Fr$_{4}$Cu$_{4}$OCl$_{10}$ (space group C2/c, No. 15) was studied in ML-DFT (r2SCAN), where its shear modulus equals 5.7 GPa.
Within ML-r²SCAN+rVV10, HfSnS (space group R$\bar{3}$m, No. 166) is found to have a shear modulus of 32.7 GPa.
Within ML-r²SCAN+rVV10, La3Y14InTe19 (space group P1) is found to have a shear modulus of 29.2 GPa.
V$_{2}$Ru$_{3}$Pd$_{3}$ (space group Pmmm, No. 47) was studied in ML-DFT-PBEsol, where its shear modulus equals 137 GPa.
Within ML-DFT (r2SCAN), YCoPN (space group P4/nmm) is found to have a shear modulus of 111 GPa.
Within ML-DFT (r2SCAN), UReSe$_{3}$ (space group P6$_{3}$/mmc, No. 194) is found to have a shear modulus of 35.2 GPa.
STi2O2(AsO4)2 (space group P21/c) was studied in ML-r²SCAN+U, where its shear modulus equals 33.2 GPa.
Within ML-DFT (r2SCAN), V$_{12}$ZnSi$_{3}$ (space group Pmmm, No. 47) is found to have a shear modulus of 79 GPa.
Within ML-DFT (r2SCAN), Li6TaTe4Br3 (space group C2/c) is found to have a shear modulus of 6.6 GPa.
Within ML-DFT (r2SCAN), Mg$_{2}$HgS$_{3}$ (space group Cc, No. 9) is found to have a shear modulus of 18.7 GPa.
Within ML-r²SCAN+rVV10, K$_{12}$Fe$_{2}$Sb$_{10}$TeSe$_{24}$ (space group I222, No. 23) is found to have a shear modulus of 10.4 GPa.
Within ML-DFT (r2SCAN), Ca$_{2}$ZrNb$_{4}$O$_{9}$ (space group P$\bar{3}$m1, No. 164) is found to have a shear modulus of 87 GPa.